These calculated values have been blurred a little, so none is exact

- corundum (Al2O3), Mg–Mg complex (Mg_Al–Mg_Al): approximate HSE06 association energy (isolated defects minus complex) for (Mg_Al-Mg_Al)²⁻ from Mg_Al⁻ + Mg_Al⁻ -0.47 eV
- tungstenite (WS2) [P63/mmc, no. 194], N–vacancy complex (N_S–V_W): approximate HSE06 association energy (isolated defects minus complex) for (N_S-V_W)²⁻ from N_S⁻ + V_W⁻ -0.59 eV
- beta-Ga2O3, Fe–H complex (Fe_Ga–H_i): approximate HSE06 association energy (isolated defects minus complex) for Fermi level at the host's own trapped hole's level 0.08 eV
- zinc-blende GaAs [F-43m, no. 216], Mg–Se complex (Mg_Ga–Se_As): approximate HSE06 association energy (isolated defects minus complex) for EF at the CBM 1.05 eV
- wurtzite ZnO, Li–H complex (Li_Zn–H_i): approximate HSE06 (remark: a level of Li_Zn(0) may be missing; Li_Zn probably holds its hole too weakly here) association energy (isolated defects minus complex) for neutral defects 3.28 eV
- alpha-quartz SiO2 [P3221], P on Si's site next to S on O's site: approximate HSE06 association energy (isolated defects minus complex) for (P_Si-S_O)²⁺ from P_Si⁺ + S_O⁺ -1.39 eV
- 4H-SiC [P63mc], As on Si's site next to a vacancy of C: approximate HSE06 association energy (isolated defects minus complex) for neutral defects 3.15 eV
- baddeleyite-type HfO2, In–Si complex (In_Hf–Si_Hf): approximate HSE06 (remark: some electrons of In_Hf–Si_Hf(-2) may be the host's own) association energy (isolated defects minus complex) for (In_Hf-Si_Hf)²⁻ from In_Hf⁻ + Si_Hf⁻ 0.03 eV
- bixbyite In2O3, Si–Ti complex (Si_In–Ti_In): approximate HSE06 association energy (isolated defects minus complex) for (Si_In-Ti_In)³⁺ from Si_In⁺ + Ti_In⁺ + h⁺ -0.02 eV
- InGaZnO4 [P2/m], W on In's site next to a vacancy of Zn, an ordered alloy: approximate HSE06 association energy (isolated defects minus complex) for (W_In-V_Zn)⁰ from W_In²⁺ + V_Zn²⁻ 1.9 eV
- wurtzite AlN, O–N complex (O_N–N_i): approximate HSE06 (remark: O_N–N_i(+3) is lower with its parts further apart; the host may rearrange around O_N–N_i(+3)) association energy (isolated defects minus complex) for (O_N-N_i)³⁺ from O_N⁺ + N_i²⁺ -1.74 eV
- wurtzite GaN [P63mc, no. 186], B–Mn complex (B_Ga–Mn_Ga): approximate HSE06 association energy (isolated defects minus complex) for (B_Ga-Mn_Ga)⁰ from B_Ga⁰ + Mn_Ga⁰ 0.06 eV